Predictions of a model fitted to DFT for possibly hypothetical materials

* interface between PtZn and β-Ga2O3(010): ML-r²SCAN with HSE06 band edges (remark: this method failed a lab check) φBn 0.93 eV
* interface between Pd2Ga and CdTe(110): ML-r²SCAN with HSE06 band edges (remark: this method failed a lab check) φBn 0.22 eV
* interface between ZrOs2 and ZnO(10-10): ML-r²SCAN with HSE06 band edges (remark: this method failed a lab check) φBn -0.24 eV
* interface between Rh2Sn and H-terminated diamond(111): ML-r²SCAN with HSE06 band edges (remark: this method failed a lab check) φBn 4.77 eV